Estimated by a model fitted to DFT

V (110)/YTaO4 (−111) (M′-fergusonite structure) interface | ML-predicted r2SCAN+rVV10 (remark: this method failed a lab check: a work of adhesion's change between two substrates) | W_sep: 2.17 J/m²
Ti (10-11) on Lu (10-11) | ML-predicted r2SCAN+rVV10 | W_sep: 3.14 J/m²
ZrAl3 (001) on Pt2Si (100) | ML-predicted r2SCAN+rVV10 | W_sep: 3.61 J/m²
triclinic HfZrO4 (110) [baddeleyite (110)] on HfS2 (0001) | ML-predicted r2SCAN+rVV10 | W_sep: 0.49 J/m²
Ta2N (10-10) on Be (0001) | ML-predicted r2SCAN+rVV10 | W_sep: 3.43 J/m²
Pt (001)/MoN-ended MoN (11−20) (δ-MoN structure) interface | ML-predicted r2SCAN+rVV10 (remark: this method has passed no lab check, and failed one on pairs that react) | W_sep: 4.18 J/m²
NbTe4 (110) on Al (100) | ML-predicted r2SCAN+rVV10 | W_sep: 0.73 J/m²
Rb2Se (110) on TiNiSn (110) | ML-predicted r2SCAN+rVV10 | W_sep: 1.06 J/m²
BeTe (111)B on Na2Se (111) | ML-predicted r2SCAN+rVV10 | W_sep: 0.65 J/m²
SrNb4O6 (001) on LaOBr (001) | ML-predicted r2SCAN+rVV10 (remark: this method failed a lab check: work of separation) | W_sep: 0.84 J/m²
RuAl (111) on TiC (100) | ML-predicted r2SCAN+rVV10 | W_sep: 3.32 J/m²
TaTe2 (20-1) on Re (0001) | ML-predicted r2SCAN+rVV10 | W_sep: 1.6 J/m²
I4/mmm In(001) on P-3m1 SrZn2As2(10-11) | ML-predicted r2SCAN+rVV10 (remark: this method failed a lab check: work of separation) | W_sep: 0.65 J/m²
ScPd3 (111) on SrCN2 (01-12) | ML-predicted r2SCAN+rVV10 (remark: this method failed a lab check: work of separation) | W_sep: 1.01 J/m²
MgF2 (110) on Zr2N2S (0001) | ML-predicted r2SCAN+rVV10 | W_sep: 0.71 J/m²
B6As (10-11) on cubic CdSe (110) | ML-predicted r2SCAN+rVV10 | W_sep: 1.46 J/m²